# Properties predicted by machine learning

LaNiInRuO6 (space group C2, No. 5) was studied in ML-r2SCAN+U and HSE06, where its electronic permittivity equals 5.30.

C6H5K2NaO7 (space group P-1, No. 2) was studied in ML-r2SCAN, where its electronic permittivity by r2SCAN equals 2.38.

Within ML-r2SCAN, BaNaZn2Cu6PO12 (space group P-1, No. 2) is found to have an electronic permittivity of 4.73.

Within ML-HSE06, La3Ag5Mo2P2O18 (space group Cc, No. 9) is found to have an electronic permittivity of 3.80.